Learned estimates of DFT results for known or invented materials (not simulated directly).

[ML-r²SCAN] triclinic NiTaO₃Cl (space group P1̄): heat capacity per unit mass at constant volume and 298 K = 0.363 kJ/(kg K)
[ML-r2SCAN+rVV10] cubic Cr₄SnTe₈ (space group F4̄3m): heat capacity per unit mass at constant volume and 298 K = 0.229 kJ/(kg K)
[ML-r²SCAN] Al4Co3BP8 (space group P-43m): heat capacity per unit mass at constant volume and 298 K = 0.597 kJ/(kg K)
[ML-r2SCAN+rVV10] monoclinic Ag₂HgSiTe₃Se (space group Cm): heat capacity per unit mass at constant volume and 298 K = 0.210 kJ/(kg K)